Pt2Cr    ML-estimated elastic constant C44    148 GPa
Mn2.28Sn1.72    ML-estimated elastic constant C44    58 GPa
Rb2ZrBr6    ML-estimated elastic constant C44    7.4 GPa
Mg0.19Fe0.81O [Fm-3m, No. 225]    ML-estimated elastic constant C44    56 GPa